Neural-network predictions for materials that may not exist

ML-r²SCAN run on ZnAl2C2 in I-42d finished: negative ratio of transverse to axial strain = 0.22
ML-r²SCAN run on orthorhombic Pd3Ge in Cmcm finished: negative ratio of transverse to axial strain = 0.39
ML-r²SCAN+U run on rhombohedral MnFe2Co2O8 in R-3 finished: negative ratio of transverse to axial strain = 0.30
ML-r²SCAN run on monoclinic LiY2AgTe2Se2 in P21/m finished: negative ratio of transverse to axial strain = 0.29
ML-r²SCAN run on tetragonal Cs2Na2Ni3Ag3 in I4mm finished: negative ratio of transverse to axial strain = 0.30
ML-r²SCAN run on tetragonal CuHf4Rh5 in P4/mmm finished: negative ratio of transverse to axial strain = 0.40
ML-r²SCAN run on monoclinic Li3In4Au2 in C2/m finished: negative ratio of transverse to axial strain = 0.32
ML-r²SCAN+rVV10 run on orthorhombic Ba5Bi2ZnMo in Pmna finished: negative ratio of transverse to axial strain = 0.27
ML-r²SCAN run on YSrAuMg in Amm2 finished: negative ratio of transverse to axial strain = 0.33
ML-r²SCAN run on tetragonal LaHf8Pd3Rh4 in I4/mmm finished: negative ratio of transverse to axial strain = 0.36
ML-r²SCAN run on Zr2Ni2Hg in P4/mbm finished: negative ratio of transverse to axial strain = 0.32
ML-r²SCAN+U run on triclinic Ra3Ti3O8 in P-1 finished: negative ratio of transverse to axial strain = 0.27
ML-r²SCAN run on rhombohedral Sr6AlSn9Pd12Pt5 in R-3m finished: negative ratio of transverse to axial strain = 0.37
ML-r²SCAN run on monoclinic Y3Zn2Li4 in C2/m finished: negative ratio of transverse to axial strain = 0.26
ML-r²SCAN+rVV10 run on triclinic Al6H6N4S4 in P-1 finished: negative ratio of transverse to axial strain = 0.25
ML-r²SCAN run on TiV4Sn in Cmmm finished: negative ratio of transverse to axial strain = 0.26
ML-r²SCAN+rVV10 run on monoclinic SrHBr in Cc finished: negative ratio of transverse to axial strain = 0.25
ML-r²SCAN run on rhombohedral TiZn3Ga3 in R-3m finished: negative ratio of transverse to axial strain = 0.25
ML-r²SCAN run on YAg2 in I4/mmm finished: negative ratio of transverse to axial strain = 0.33
ML-r²SCAN+rVV10 run on orthorhombic MgTl2Fe2SnBi4Te6 in Cmcm finished: negative ratio of transverse to axial strain = 0.29
ML-r²SCAN run on hexagonal Zr12Al12ZnCu4Ni7 in P-62m finished: negative ratio of transverse to axial strain = 0.28
ML-r²SCAN run on orthorhombic La4Ni3Ag in Pmm2 finished: negative ratio of transverse to axial strain = 0.40
ML-r²SCAN+rVV10 run on tetragonal Cs2IF in P4/nmm finished: negative ratio of transverse to axial strain = 0.32
ML-r²SCAN run on cubic TiVMgGa in F-43m finished: negative ratio of transverse to axial strain = 0.24
ML-r²SCAN run on tetragonal Sr2Co4ZnSb3 in P-4m2 finished: negative ratio of transverse to axial strain = 0.27
ML-r²SCAN run on ZrPd3 in Pm-3m finished: negative ratio of transverse to axial strain = 0.31
ML-r²SCAN run on orthorhombic Y5Co2Au2 in Cmce finished: negative ratio of transverse to axial strain = 0.37
ML-r²SCAN run on rhombohedral Sc2Zn3Al in R-3m finished: negative ratio of transverse to axial strain = 0.22
ML-r²SCAN run on Ba2CrPt3As4 in P-4m2 finished: negative ratio of transverse to axial strain = 0.31
ML-r²SCAN run on rhombohedral Mg4Ni3Pd in R-3m finished: negative ratio of transverse to axial strain = 0.29
ML-r²SCAN run on tetragonal Ba6ZnIn2Cu8Ge8 in P-4 finished: negative ratio of transverse to axial strain = 0.29
ML-r²SCAN run on tetragonal K2La2Si3AgAsPt5 in P-4m2 finished: negative ratio of transverse to axial strain = 0.35